Surrogate-model predictions

Compound & System & Method & Result \\
\hline
silicon & silver atom occupying a silicon site next to cadmium replacing a silicon atom & ML-HSE06 & fixed-charge binding energy for Ag_Si(-1) + Cd_Si(-1) → Ag_Si–Cd_Si(-2) 1.27 eV \\
low quartz (SiO2) & interstitial C next to interstitial C & ML-HSE06 & E_B (neutral) 3.67 eV \\
baddeleyite-type HfO2 & oxygen atom at an interstitial site beside beryllium substituting for hafnium & estimated HSE06 & binding energy of the -1 complex 1.49 eV \\
4H-SiC & extra Mn atom between lattice sites in the first coordination shell of a single Ge atom replacing Si & estimated HSE06 & association energy for Ge_Si(0) + Mn_i(+3) → Ge_Si–Mn_i(+3) -0.1 eV \\